Crystal & Symmetry & Case & Method & Result \\
\hline
Na2SrCePt2S7 & P2/m, monoclinic & temperature: 300 & ML-r2SCAN+rVV10 & mean lattice thermal conductivity with one isotope of each element at 300 K by the Boltzmann equation in r2SCAN 2.09 W/(m K) \\
SrPt2S4 & P21/m, monoclinic & at a temperature of 300 K & ML-r2SCAN & isotopically pure lattice thermal conductivity 2.89 W/(m K) \\
ZrMnO2F2 & P2/c, monoclinic & at a temperature of 300 K & ML-r2SCAN+U & isotopically pure lattice thermal conductivity 4.4 W/(m K) \\
AgHg2YTe4 & I-42m, tetragonal & - & ML-r2SCAN+rVV10 & mean lattice thermal conductivity with one isotope of each element at 300 K by the Boltzmann equation in r2SCAN 0.35 W/(m K) \\
MgBeS2 & I-42d, tetragonal & - & ML-r2SCAN+rVV10 & mean lattice thermal conductivity with one isotope of each element at 300 K by the Boltzmann equation in r2SCAN 24.0 W/(m K) \\
Cs2CdGeTe4 & I-42m, tetragonal & temperature: 300 & ML-r2SCAN & mean lattice thermal conductivity with one isotope of each element at 300 K by the Boltzmann equation in r2SCAN 0.77 W/(m K) \\
RbMg2TaSiO7 & P-1, triclinic & - & ML-r2SCAN & mean lattice thermal conductivity with one isotope of each element at 300 K by the Boltzmann equation in r2SCAN 2.75 W/(m K) \\
Y3TlO6 & Pnnm, orthorhombic & - & ML-r2SCAN & mean lattice thermal conductivity with one isotope of each element at 300 K by the Boltzmann equation in r2SCAN 3.08 W/(m K) \\